Crystal, Symmetry, Method, Remark, Result
amorphous P17.5Y15.5O67, -, ML-r²SCAN+rVV10, a learned potential made the glass, Young's modulus 74 GPa
Na2O2, "P6_3/mmc, No. 194", ML-DFT (r2SCAN), -, me* 0.6 m0
cubic CuAu3(100) grown on HfO2(100) (Pca2_1), -, ML-r²SCAN+rVV10, this method failed a lab check, work of separation per unit area 1.1 J/m²
LaSc2Ge3Sb3O18, "P2_1/m, No. 11", ML-r²SCAN+rVV10, -, ΔEf -2.4 eV per atom
Nd4N2Se3, C2/c, ML-DFT (r2SCAN), -, static dielectric constant 20
Cd2CrO5, "C2/c, No. 15", ML-hybrid DFT (HSE06), -, predicted electronic band gap 2.8 eV
GaPaF5, C2/c, ML-hybrid DFT (HSE06), -, predicted electronic band gap 3.2 eV
Gd2Fe17C3, "R-3m, No. 166", ML-DFT (r2SCAN), -, free-carrier plasma frequency 2.1 eV